# Neural-network predictions for materials that may not exist (not calculations)

In0.125Al0.8125Ga0.0625N/In0.0625Ga0.9375N heterojunction grown on GaN(0001)
functional: ML-HSE06 with spin–orbit coupling
remark: this method failed a lab check
CBO (In0.0625Ga0.9375N − In0.125Al0.8125Ga0.0625N): -0.74 eV

GaSb/Al0.5Ga0.5As heterojunction grown on AlAs0.875P0.125(001)
functional: ML-HSE06 with spin–orbit coupling
remark: this method failed a lab check
CBO (Al0.5Ga0.5As − GaSb): 0.20 eV

GaAs/ZnS0.25Se0.625Te0.125 on GaAs(110)
functional: ML-HSE06 with spin–orbit coupling
remark: this method failed a lab check
CBO (ZnS0.25Se0.625Te0.125 − GaAs): 0.06 eV

Zn0.375Cd0.625S0.0625Se0.9375/In0.1875Ga0.8125P0.5Sb0.5 heterojunction grown on GaSb(001)
functional: ML-HSE06 with spin–orbit coupling
remark: this method failed a lab check
CBO (In0.1875Ga0.8125P0.5Sb0.5 − Zn0.375Cd0.625S0.0625Se0.9375): 0.24 eV

Al0.625Ga0.375As/Si on GaAs(001)
functional: ML-HSE06 with spin–orbit coupling
remark: this method failed a lab check
CBO (Si − Al0.625Ga0.375As): -0.82 eV

In0.1875Ga0.8125Sb/In0.375Al0.625As0.5Sb0.5 on InP(001)
functional: ML-HSE06 with spin–orbit coupling
remark: this method failed a lab check
CBO (In0.375Al0.625As0.5Sb0.5 − In0.1875Ga0.8125Sb): 0.16 eV

In0.25Al0.5625Ga0.1875As/Si0.875Sn0.125 on Si0.75Ge0.25(001)
functional: ML-HSE06 with spin–orbit coupling
remark: this method failed a lab check
CBO (Si0.875Sn0.125 − In0.25Al0.5625Ga0.1875As): -0.35 eV

Zn0.25Cd0.75S0.875Se0.125/CdS0.9375Te0.0625 heterojunction grown on InP(110)
functional: ML-HSE06 with spin–orbit coupling
remark: this method failed a lab check
CBO (CdS0.9375Te0.0625 − Zn0.25Cd0.75S0.875Se0.125): -0.07 eV